Predictions of a model fitted to DFT for real and hypothetical materials.

With ML-r2SCAN meta-GGA, we obtain for melt-quenched amorphous Ta<sub>22.8</sub>W<sub>6.1</sub>O<sub>63.3</sub>N<sub>7.8</sub> (remark: a learned potential made the glass) a DC dielectric constant of 19.

Calculations on melt-quenched amorphous bismuth-germanium-arsenic (30 at.% Bi, 15 at.% Ge and 55 at.% As) with ML-r2SCAN meta-GGA (remark: a learned potential made the glass) yield a DC dielectric constant of 26.